Task: estimate the ML-DFT (PBEsol) result for Bi4AsS3 (I4/mmm).
Answer: heat of formation -0.2 eV per atom

Q: What does ML-HSE06 with spin–orbit coupling give for the InxGa1−xAs (x = 0.25)–Al0.5Ga0.5As0.1875P0.8125 heterointerface (substrate: GaAs(001)) (remark: this method failed a lab check)?
A: The conduction band offset (Al0.5Ga0.5As0.1875P0.8125 relative to In0.25Ga0.75As) is 0.2 eV.

Task: estimate the ML-hybrid DFT (HSE06) result for La2Si3O9 (C2/m).
Answer: estimated electronic band gap 6.3 eV

Q: What does ML-hybrid DFT (HSE06) give for amorphous Si47Ta39La14 oxynitride with 40% N (remark: a learned potential made the glass)?
A: The estimated Eg (with band tails) is 3.5 eV.

Q: What does ML-B3LYP give for ScP2O2N3 (P21/c) (remark: without LO-TO splitting)?
A: The ω_max(Γ) is 1215 cm-1.

Q: What does ML-DFT (r2SCAN) give for amorphous SiO2/HfO2 with a mixed-oxide dipole layer (75% In, 25% Pa) (remark: a learned potential made the glass; this method failed a lab check; the HfO2 is largely crystalline)?
A: The ΔVT is -0.12 V.

Task: estimate the ML-r2SCAN+rVV10 result for a film of orthorhombic Sc2Te3(001) on tetragonal AlInAs2(100) [zincblende (110)] (remark: this method failed a lab check).
Answer: W_sep 1.0 J m-2

Q: What does ML-DFT (r2SCAN) give for a (151)-oriented surface of Sr3La3Y2Ga6Cu3O21 (Cmcm) (from the bulk band edges)?
A: The ionization energy is 4.4 eV.